These calculated values have been blurred a little, so none is exact

formula  space group  case  functional  result
zircon-type ZrSiO4  I4_1/amd  potassium interstitial migration, charge state +1  approximate DFT-r2SCAN  [0 0 1] migration barrier 0.34 eV
ferroelectric orthorhombic hafnium dioxide  -  carbon–strontium complex (C_O–Sr_Hf)  approximate DFT-HSE06  transition level ε(2−/3−) measured from the VBM 3.76 eV